Within ML-r2SCAN+rVV10, a (100)-oriented Ga$_4$Si$_2$SnTe surface (I$\bar{4}$2m) is found to have a surface energy of 0.91 J/m2.